| Crystal | Space group | Functional | Remark | Result |
|---|---|---|---|---|
| TiAl3(101) [I4/mmm]/ThCl4(001) [I41/amd] | - | ML-r2SCAN+rVV10 with HSE06 band edges | this method failed a lab check | φBn 0.8 eV |
| orthorhombic FeCuPb2Ca2O6 | #30 | ML-r2SCAN+U | - | bulk elastic modulus 89 GPa |
| Zn(0001) on an Al2O3(100) (β-gallia structure) substrate | - | ML-r2SCAN+rVV10 with HSE06 band edges | - | φBn 2.7 eV |
| InAs0.125P0.875/GaAs0.625P0.375 heterojunction (substrate: Al0.25Ga0.75As(001)) | - | ML-HSE06 + SOC | this method failed a lab check | conduction band discontinuity ΔEc (positive if higher in GaAs0.625P0.375) 0.4 eV |